Predictions of a model fitted to DFT for possibly hypothetical materials.

an ML model of a dielectric-dependent hybrid + spin-orbit coupling run on β-Al₁.₂₅In₀.₅Ga₀.₂₅O₃/β-Al₁.₅In₀.₂₅Ga₀.₂₅O₃ interface (substrate: β-Al₀.₅Ga₁.₅O₃(2̄01)) (remark: this method failed a lab check) finished: conduction-band offset (β-Al₁.₅In₀.₂₅Ga₀.₂₅O₃ minus β-Al₁.₂₅In₀.₅Ga₀.₂₅O₃) = 0.42 eV